Pm-3m LaPd3(100) on Ia-3 La2O3(110) by ML-r²SCAN+rVV10 (remark: this method failed a lab check) => work of separation 1.68 J/m²
face-centered cubic Pt(111) on cubic Cu3TaS4(110) by ML-r²SCAN+rVV10 (remark: this method failed a lab check) => work of separation 1.68 J/m²
cubic VN(100) on cubic GaP(110) by ML-r²SCAN+rVV10 (remark: this method failed a lab check) => work of separation 0.77 J/m²
trirutile MgSb2O6(101) on cubic Ge(100), lattice match 3 by ML-r²SCAN+rVV10 (remark: this method failed a lab check) => work of separation 1.67 J/m²
double perovskite Ca3WO6(001) on cubic Ge(100), lattice match 2 by ML-r²SCAN+rVV10 (remark: this method failed a lab check) => work of separation 1.27 J/m²
P63/mmc NbSe2(0001) on P-4m2 InGaP2(112) [zincblende (110)] by ML-r²SCAN+rVV10 (remark: this method failed a lab check) => work of separation 0.37 J/m²
cubic TmAu(110) on trigonal HfS2(0001) by ML-r²SCAN+rVV10 (remark: this method failed a lab check) => work of separation 1.34 J/m²
P-3m1 La2O3(0001) on Pnma SrZrO3(001), fit 3 by ML-r²SCAN+rVV10 (remark: this method failed a lab check) => work of separation 1.79 J/m²
Fm-3m BaF2(110) on P21/m TaSe3(10-1) by ML-r²SCAN+rVV10 (remark: this method failed a lab check) => work of separation 0.23 J/m²
Pm-3m ScAl3(100) on I-42d ZnGeP2(110) by ML-r²SCAN+rVV10 (remark: this method failed a lab check) => work of separation 1.65 J/m²
Pa-3 PdAs2(100) on Cmc21 Ag2GeS3(010) by ML-r²SCAN+rVV10 (remark: this method failed a lab check) => work of separation 0.83 J/m²
trigonal SrMg2As2(0001) on orthorhombic Sb2Se3(100) by ML-r²SCAN+rVV10 (remark: this method failed a lab check) => work of separation 0.40 J/m²
rhombohedral RbDyO2(0001) on orthorhombic SiSe2(110) by ML-r²SCAN+rVV10 (remark: this method failed a lab check) => work of separation 0.18 J/m²
TiSi2(010) (Cmcm) on cubic SrTl(111) by ML-r²SCAN+rVV10 (remark: this method failed a lab check) => work of separation 1.98 J/m²
Fd-3m Ti2C(110) on I41/a SrAu2O4(112) by ML-r²SCAN+rVV10 (remark: this method failed a lab check) => work of separation 6.40 J/m²
β-DyH2(111) on hexagonal WC(11-20) by ML-r²SCAN+rVV10 (remark: this method failed a lab check) => work of separation 2.86 J/m²
orthorhombic Ni2Si(101) on cubic ZnS(100), lattice match 2 by ML-r²SCAN+rVV10 (remark: this method failed a lab check) => work of separation 1.65 J/m²
tetragonal AgInSe2(101) on cubic PtSn2(110), lattice match 4 by ML-r²SCAN+rVV10 (remark: this method failed a lab check) => work of separation 0.79 J/m²
hexagonal Sc5Ge3(0001) on rhombohedral GeTe(11-20) by ML-r²SCAN+rVV10 (remark: this method failed a lab check) => work of separation 2.14 J/m²
B3 BeTe(110) on orthorhombic Rb2S3(100) by ML-r²SCAN+rVV10 (remark: this method failed a lab check) => work of separation 0.55 J/m²
rhombohedral RbLuS2(0001) on thortveitite-type In2Si2O7(010) by ML-r²SCAN+rVV10 (remark: this method failed a lab check) => work of separation 0.87 J/m²
hexagonal MoN(11-20) on orthorhombic LaBO3(011) by ML-r²SCAN+rVV10 (remark: this method failed a lab check) => work of separation 1.41 J/m²
Cu3Au-type VIr3(100) on tetragonal Ti5Si4(001) by ML-r²SCAN+rVV10 (remark: this method failed a lab check) => work of separation 5.43 J/m²
tetragonal K2MgH4(001) on pyrite CuS2(100) by ML-r²SCAN+rVV10 (remark: this method failed a lab check) => work of separation 0.36 J/m²